| Compound | Symmetry | Theory | Heat of formation [eV per atom] |
|---|---|---|---|
| Ta3IrC2 (tantalum iridium carbide) | P-6m2 | ML-DFT-r2SCAN | -0.6 |